Calculated results with some random noise added

compound, system, method, remark, charge-conserving binding energy for Al_Hf(+1) + Lu_Hf(0) → Al_Hf–Lu_Hf(+1) [eV]
monoclinic HfO2, nearest-neighbour pair of one Al atom in place of a host Hf atom and substitutional Lu on the Hf site, approximate HSE06, the host may rearrange around Al_Hf–Lu_Hf(+1); a lower state of Al_Hf–Lu_Hf(+1) may be missing; the host may rearrange around Al_Hf(+1), 1.6